Learned estimates of DFT results for real and hypothetical materials

MgCd2Ni3O6 (magnesium cadmium nickel oxide) in C2/m, (20-1) facet by ML-r²SCAN+rVV10 → ionisation energy 4.70 eV
Ag2Cu4AsPS8 in C2/m by ML-DFT (r2SCAN) → formation energy -0.25 eV/atom
I4/mcm TlInSe2(110)/Fm-3m PbS(100) interface by ML-r²SCAN+rVV10 (remark: this method failed a lab check) → interface separation energy 0.34 J m⁻²
crystalline Nb3MoC4 gate on a-SiO2 by ML-DFT (r2SCAN) (remark: a learned potential made the glass; this method failed a lab check) → gate electrode EWF 4.13 eV
Y8C3NSe3 in R-3m by ML-DFT (r2SCAN) → electron-phonon resistivity at 300 K 50 μΩ cm
amorphous Al15.4Ta11.2La5.6Si2.8O65 by ML-DFT (r2SCAN) (remark: a learned potential made the glass) → energy of formation (E_form) -3.18 eV/atom
Pb2VU2Rb2Cl14 in R-3 by ML-r²SCAN+U+rVV10 → electron effective mass m* 13.3 m₀
ZrC(100)–single-layer MoSSe (Se side down) interface by ML-r²SCAN+rVV10 with HSE06 band edges (remark: this method failed a lab check) → Ec − EF at the interface 0.47 eV
amorphous Ta45Al42S13 oxide by ML-hybrid DFT (HSE06) (remark: a learned potential made the glass) → estimated electronic gap counting tail states 4.83 eV
La2WO6 (lanthanum tungsten oxide) in P-62c by ML-r²SCAN+U+rVV10 → bulk modulus B0 135 GPa
film of TaPt2 on Si(110) by ML-r²SCAN with HSE06 band edges (remark: this method failed a lab check) → Ec − EF at the interface 0.65 eV
Y2Ti3Ge4 (yttrium titanium germanide) in P21/c by ML-DFT (r2SCAN) → formation energy -0.88 eV/atom
Sr₀.₅₂Si₀.₂₄Al₀.₁₆Sc₀.₀₈O₁.₃₆ glass by an ML model of a learned potential → mass density 3.76 g/cm^3
P63mc GaN(10-10) on I41/amd HfGeO4(100) by ML-r²SCAN+rVV10 with HSE06 band edges → valence band offset of GaN with respect to HfGeO4 2.46 eV
PdC (palladium monocarbide) in P63mc, Al substitutional on Pd by an ML model of the study of a defect (r²SCAN, against HSE06's band edges) (remark: further charges may be stable) → mid-gap defect formation energy in the most favourable chemical-potential limit 2.52 eV
MoCr4Ir intermetallic in F-43m by ML-DFT (r2SCAN) → bulk modulus B0 288 GPa
amorphous SiAsTeSe (atomic ratio Si:As:Te:Se = 20:4:28:48) by an ML model of a learned potential → mass density 3.98 g/cm^3
Ta9Si (tantalum silicide) in P2/m by ML-DFT (r2SCAN) → estimated E_gap 0.00 eV
CaY2Te4 (calcium yttrium telluride) in Pnma, temperature: 300 by ML-DFT (r2SCAN) → κL (avg., isotopically pure, 300 K, r2SCAN-BTE) 1.61 W/mK
film of a-Al0.7Ge0.3O1.65 on 4H-SiC by ML-r²SCAN with hybrid band edges (remark: a learned potential made the glass; this method failed a lab check) → conduction band offset of Al0.7Ge0.3O1.65 with respect to 4H-SiC 0.50 eV
Mg3MnSe4 (magnesium manganese selenide) in P2/c, (22-1) facet, from the bulk band edges by ML-r²SCAN+rVV10 → ionisation energy 4.99 eV
MgAs2O5 (001) surface in Cmcm by ML-r²SCAN+U → surface energy γ 0.31 J m⁻²
SrZn2In2 in P4/nmm, (001) surface by ML-DFT (r2SCAN) → WF 3.29 eV
Li2LaPuF8 (lithium lanthanum plutonium fluoride) in I-4 by ML-DFT-PBEsol → bulk modulus B0 72 GPa